Machine-learning estimates, not calculations

surrogate r2SCAN+rVV10 predicts that orthorhombic In4Se3(100) on a B1 LiF(100) substrate has an ideal work of separation of 0.32 J/m^2.